Surrogate-model predictions

{"compound": "cubic Sc2O3", "space_group": "Ia-3", "system": "substitutional Si on the Sc sublattice beside Mo substituting for Sc", "method": "surrogate HSE06", "remark": "shallow levels aren't counted", "transition level above valence band (+4/+3) [eV]": 1.69}
{"compound": "alpha-quartz SiO2", "system": "complex of an interstitial K atom and As occupying one Si site at nearest-neighbour separation", "method": "ML-estimated HSE06", "remark": "shallow levels aren't counted", "transition level below conduction band (+1/0) [eV]": 4.76}
{"compound": "anatase (TiO2)", "system": "nearest-neighbor pair of an O vacancy and Ag substituting for Ti", "method": "surrogate HSE06", "binding energy of the +2 complex [eV]": 0.59}
{"compound": "α-Al2O3", "system": "P at a site normally held by Al immediately neighbouring Ca on the Al sublattice", "method": "ML-predicted HSE06", "complex binding energy, Ca_Al(+1) + P_Al(+2) → Ca_Al–P_Al(+3) [eV]": 0.05}
{"compound": "monoclinic HfO2", "system": "fluorine replacing an oxygen atom next to lithium at a hafnium site", "method": "ML-HSE06", "remark": "shallow levels aren't counted", "E_C − ε(0/-2) [eV]": 4.19}
{"compound": "wurtzite AlN", "system": "Sc substituting for Al and substitutional Re on the Al site side by side", "method": "ML-estimated HSE06", "binding energy (positive if they attract) (between neutral defects) [eV]": 0.27}
{"compound": "hexagonal La2O3", "space_group": "P-3m1", "system": "Sr_La-W_La complex", "method": "ML-estimated HSE06", "remark": "shallow levels aren't counted", "depth of the 0/-1 level below the CBM [eV]": 0.95}
{"compound": "fluorite CaF2", "system": "Mg_Ca-Nb_Ca complex", "method": "estimated HSE06", "remark": "shallow levels aren't counted", "transition level above valence band (+2/+1) [eV]": 4.31}
{"compound": "ZnO", "space_group": "P63mc", "system": "Mn_Zn + V_Zn complex with charge +1, wurtzite", "method": "ML-estimated HSE06", "hopping barrier for long-range diffusion [eV]": 1.69}
{"compound": "diamond cubic Si", "space_group": "Fd-3m", "system": "Pd on Si's site next to interstitial O", "method": "ML-predicted HSE06", "remark": "shallow levels aren't counted", "+1/0 ionization level above the VBM [eV]": 0.14}
{"compound": "zinc-blende GaSb", "system": "nearest-neighbour configuration of Al on the Ga sublattice and Al at a site normally held by Ga", "method": "ML-estimated HSE06", "charge-neutral pair binding energy [eV]": -0.03}
{"compound": "ZrO2", "system": "Sb_int with charge -1, tetragonal", "method": "surrogate r2SCAN", "migration barrier [eV]": 1.02}
{"compound": "4H-SiC", "space_group": "P63mc", "system": "Sc_C-F_i complex", "method": "ML-predicted HSE06", "complex binding energy for total charge 0 [eV]": 1.93}
{"compound": "zinc-blende InP", "system": "Mn_In substitutional defect directly beside the Lu_In substitutional defect", "method": "ML-predicted HSE06", "fixed-charge binding energy for Lu_In(0) + Mn_In(-1) → Lu_In–Mn_In(-1) [eV]": 0.05}
{"compound": "c-BN", "system": "F atom occupying a N site next to a Mg atom occupying a B site", "method": "ML-estimated HSE06", "remark": "shallow levels aren't counted", "(0/-1) level measured from the valence band maximum [eV]": 4.52}
{"compound": "rhombohedral LaAlO3", "system": "+2 state of mobile interstitial Fe", "method": "ML-estimated HSE06", "diffusion barrier [eV]": 2.09}
{"compound": "wurtzite GaN", "space_group": "P63mc", "system": "Y on Ga's site next to interstitial vanadium (V, which isn't a vacancy)", "method": "ML-predicted HSE06", "binding energy for (Y_Ga–vanadium_i)⁺² from Y_Ga⁰ + vanadium_i⁺² (positive if bound) [eV]": 0.27}
{"compound": "Ge", "system": "Hf(i) in charge state +1, diamond-cubic", "method": "ML-r2SCAN", "migration barrier [eV]": 1.67}
{"compound": "wurtzite BeO", "system": "nearest-neighbor pair of interstitial fluorine and a phosphorus atom occupying a beryllium site", "method": "ML-predicted HSE06", "pair binding energy (P_Be(-1) + F_i(-1) → P_Be–F_i(-2)) [eV]": 0.46}
{"compound": "zinc-blende AlAs", "space_group": "F-43m", "system": "V_Al-H_i pair", "method": "ML-HSE06", "binding energy with pair and constituents neutral [eV]": 2.65}
{"compound": "zinc-blende GaAs", "system": "P_As-H_i complex", "method": "surrogate HSE06", "binding energy of the pair in charge state -1 [eV]": 0.38}
{"compound": "ZnSe", "system": "mobile interstitial Sb [+3], zinc-blende", "method": "surrogate r2SCAN", "activation energy for migration [eV]": 1.12}
{"compound": "2H-WSe2", "system": "Ti replacing a W atom paired with a Ti_W substitution", "method": "ML-predicted HSE06", "pair binding energy for a Fermi level at mid-gap [eV]": -0.32}
{"compound": "SnO2", "system": "Mn on interstitial sites [+1], rutile", "method": "ML-predicted r2SCAN", "migration barrier [eV]": 0.63}